Task: estimate the ML-DFT (r2SCAN) result for TiCo6Ge6 (P6/mmm, #191).
Answer: K0 190 GPa

Task: estimate the ML-r²SCAN with HSE06 band edges result for a H interstitial (H_i) in potassium monouranate (K2UO4) (I4/mmm, #139) (at the allowed chemical potentials that minimize its formation energy) (remark: further charges may be stable).
Answer: formation energy (EF = Eg/2) 0.4 eV

Task: estimate the ML-r²SCAN+rVV10 with HSE06 band edges result for R3m GeTe(11-20) on Cmcm KCuO2(110).
Answer: VBM of GeTe relative to KCuO2 1.9 eV

Q: What does ML-r²SCAN with HSE06's shift give for amorphous 84SiO2–9BaO–7TiO2 (mol%) (remark: a learned potential made the glass; this method failed a lab check)?
A: The predicted E_Tauc is 4.9 eV.

Q: What does an ML model of the study of adsorption in HSE06+D4 (starting from r²SCAN's structures) give for the (001) surface of BaSrOTe (Cmcm)?
A: The HSE06-D4 Ead of H is 0.6 eV.

Task: estimate the ML-DFT (LDA) result for KSeS (P-1, #2).
Answer: shear modulus 7 GPa

Task: estimate the ML-r²SCAN with hybrid band edges result for a-La0.9Y0.1O1.09N0.27/4H-SiC (remark: a learned potential made the glass; this method failed a lab check).
Answer: electron injection barrier -0.3 eV

Task: estimate the ML-DFT (r2SCAN) result for Ba7SrPd3 (Cm, #8).
Answer: shear modulus 6 GPa

Task: estimate the ML-HSE06 with spin–orbit coupling result for the MgS0.125Te0.875/Zn0.125Cd0.1875Mg0.6875Se heterojunction, pseudomorphic on CdTe(001) (remark: this method failed a lab check).
Answer: CBM of Zn0.125Cd0.1875Mg0.6875Se relative to MgS0.125Te0.875 -0.8 eV

Q: What does ML-r²SCAN+rVV10 with HSE06 band edges give for rhombohedral RbHoSe2(0001) grown on rhombohedral Al2O3(01-12) (remark: 4f levels left out)?
A: The VBM of RbHoSe2 relative to Al2O3 is 6.0 eV.

Q: What does ML-DFT (r2SCAN) give for the (112) surface of Sc2PdAl (P4/mmm)?
A: The work function Φ is 3.5 eV.

Task: estimate the ML-DFT (r2SCAN) result for ordered RhIn0.5Ga0.5(110) surface (P4/mmm, #123).
Answer: surface energy σ 1.3 J/m²

Task: estimate the ML-DFT (r2SCAN) result for Ce2USe3C3 (P-62m, #189).
Answer: predicted VBM–CBM gap 0.0 eV

Q: What does ML-DFT (r2SCAN) give for CuPdZr2F11 (C2/m, #12)?
A: The predicted VBM–CBM gap is 0.3 eV.

Task: estimate the ML-r²SCAN+rVV10 result for La5Sn3N (I4/mcm, #140).
Answer: K0 54 GPa

Task: estimate the ML-r²SCAN+rVV10 result for InBS3(010) surface (Cc, #9).
Answer: ionization energy 6.2 eV